Estimated by a model fitted to DFT

Task: estimate the ML-r2SCAN+rVV10 result for Pnma Ni2Ge(100) on a P6_3/mmc Tm(10-10) substrate.
Answer: work of separation W_sep 3.6 J/m²

Task: estimate the ML-r2SCAN+rVV10 result for P-6m2 ZrTe(10-10) on a Fm-3m ZrN(100) substrate.
Answer: work of separation W_sep 1.1 J/m²

Task: estimate the ML-r2SCAN+rVV10 result for P63/mmc NiSb(10-10) on Cmcm LaRh(010).
Answer: work of separation W_sep 2.1 J/m²

Task: estimate the ML-r2SCAN+rVV10 result for P4/mmm NbIr(101) on an I4/mcm W5Si3(101) substrate.
Answer: work of separation W_sep 4.7 J/m²

Q: What does ML-r2SCAN+rVV10 give for Cmcm BaPd(111) on Fm-3m Al(111)?
A: The work of separation W_sep is 1.8 J/m².

Task: estimate the ML-r2SCAN+rVV10 result for Pnma SrRuO3(010) on a Fm-3m LaSe(100) substrate.
Answer: work of separation W_sep 3.3 J/m²

Q: What does ML-r2SCAN+rVV10 give for the Ta(110)–MgTiO3(0001) (ilmenite type) interface (remark: this method failed a lab check: a work of adhesion's change between two substrates)?
A: The work of separation W_sep is 1.9 J/m².

Task: estimate the ML-r2SCAN+rVV10 result for I-42m V3S(101) on a P3_221 SiO2(10-10) substrate (remark: this method failed a lab check: work of separation).
Answer: work of separation W_sep 2.9 J/m²

Q: What does ML-r2SCAN+rVV10 give for Pnma Ca2SiO4(100) on a Pnma SrY2O4(001) substrate?
A: The work of separation W_sep is 1.2 J/m².

Task: estimate the ML-r2SCAN+rVV10 result for P63/m Nb3Te4(10-10) on Fm-3m Co(111).
Answer: work of separation W_sep 1.9 J/m²

Task: estimate the ML-r2SCAN+rVV10 result for Pm-3m ZrRh3(111) on an I4/mcm Ta2Ni(110) substrate.
Answer: work of separation W_sep 5.5 J/m²

Task: estimate the ML-r2SCAN+rVV10 result for Pm-3m SmRh(100) on a Fm-3m Pt(110) substrate.
Answer: work of separation W_sep 4.7 J/m²

Q: What does ML-r2SCAN+rVV10 give for I4/mmm Ba2ZrO4(001) on a Cmcm BaZnOS(010) substrate?
A: The work of separation W_sep is 0.4 J/m².

Q: What does ML-r2SCAN+rVV10 give for Pnma IrGe(001) on an I-42m Cu2ZnGeS4(110) substrate (remark: this method failed a lab check: work of separation)?
A: The work of separation W_sep is 1.4 J/m².

Task: estimate the ML-r2SCAN+rVV10 result for I4_1md NbAs(001) on a P-3m1 CaZn2P2(0001) substrate (remark: this method failed a lab check: work of separation).
Answer: work of separation W_sep 3 J/m²

Task: estimate the ML-r2SCAN+rVV10 result for the Al(001)–SnO2-terminated BaSnO3(001) (cubic perovskite type) interface (remark: this method failed a lab check: a work of adhesion's change between two substrates).
Answer: work of separation W_sep 2 J/m²